Al5Mo2Pt5 [#12] by ML-r²SCAN => largest spin moment within a sphere 0.79 μB
AgCuTiO4 [C2/m] by ML-r2SCAN+U => largest spin moment within a sphere 0.70 μB
BGa5Ru6 [#83] by ML-r²SCAN => largest spin moment within a sphere 0.35 μB
Ag3O8V2 [#14] by ML-r²SCAN => largest spin moment within a sphere 0.36 μB